SiSn2Pb3S9 (Pnma, orthorhombic) by ML-r2SCAN+rVV10 -> highest zone-center longitudinal optical phonon frequency 560 cm⁻¹
ordered InTe0.5Se2.5 (P1, triclinic) by ML-r2SCAN+rVV10 -> highest zone-center longitudinal optical phonon frequency 245 cm⁻¹
CdMn2UO6 (R3) by ML-r2SCAN+U -> highest zone-center longitudinal optical phonon frequency 676 cm⁻¹
YMo5O12 (R-3m, rhombohedral) by ML-DFT-r2SCAN -> highest zone-center longitudinal optical phonon frequency 774 cm⁻¹
Gd3Ga2Co2O10 (Cmc21, orthorhombic) by ML-r2SCAN+U -> highest zone-center longitudinal optical phonon frequency 706 cm⁻¹
Na2Mn3O7 (P-1, triclinic) by ML-r2SCAN+U -> highest zone-center longitudinal optical phonon frequency 717 cm⁻¹
BiRhWO6 (P3, trigonal) by ML-DFT-r2SCAN -> highest zone-center longitudinal optical phonon frequency 785 cm⁻¹
Ca2VN3 (C2/c) by ML-DFT-r2SCAN -> highest zone-center longitudinal optical phonon frequency 961 cm⁻¹
AgGdOSe (P4/nmm, tetragonal) by ML-DFT-r2SCAN -> highest zone-center longitudinal optical phonon frequency 552 cm⁻¹
NaCrO2 (R-3m, rhombohedral) by ML-r2SCAN+U -> highest zone-center longitudinal optical phonon frequency 647 cm⁻¹
ordered K1.5Rb1.5Mg2H7 (P21, monoclinic) by ML-DFT-r2SCAN -> highest zone-center longitudinal optical phonon frequency 1313 cm⁻¹
BaMn2Sb2 (I4/mmm, tetragonal) by ML-DFT-r2SCAN -> highest zone-center longitudinal optical phonon frequency 209 cm⁻¹
Ag2CaCr2O8 (Amm2) by ML-DFT-r2SCAN -> highest zone-center longitudinal optical phonon frequency 968 cm⁻¹
Ca5V2Ge3Bi6O24 (P-1, triclinic) by ML-DFT-r2SCAN -> highest zone-center longitudinal optical phonon frequency 839 cm⁻¹
CdCrO4 (P21/c, monoclinic) by ML-DFT-r2SCAN -> highest zone-center longitudinal optical phonon frequency 1003 cm⁻¹
Y2ZnS4 (Fd-3m) by ML-r2SCAN+rVV10 -> highest zone-center longitudinal optical phonon frequency 356 cm⁻¹
Al5Y3O12 (I212121, orthorhombic) by ML-DFT-r2SCAN -> highest zone-center longitudinal optical phonon frequency 869 cm⁻¹
Cs2Gd6P2Te7 (C2/m, monoclinic) by ML-r2SCAN+rVV10 -> highest zone-center longitudinal optical phonon frequency 294 cm⁻¹
Ga2S3 (P-1, triclinic) by ML-r2SCAN+rVV10 -> highest zone-center longitudinal optical phonon frequency 432 cm⁻¹
HoVO4 (P2/c, monoclinic) by ML-DFT-r2SCAN -> highest zone-center longitudinal optical phonon frequency 912 cm⁻¹
In2O5 (Pmmn, orthorhombic) by ML-r2SCAN+U+rVV10 -> highest zone-center longitudinal optical phonon frequency 1123 cm⁻¹
CaHfGeO4 (Imma, orthorhombic) by ML-r2SCAN+U -> highest zone-center longitudinal optical phonon frequency 704 cm⁻¹
CaLaBiHfO6 (R3) by ML-DFT-r2SCAN -> highest zone-center longitudinal optical phonon frequency 672 cm⁻¹
ordered Ba0.5Ca0.5S (P4/n, tetragonal) by ML-DFT-r2SCAN -> highest zone-center longitudinal optical phonon frequency 328 cm⁻¹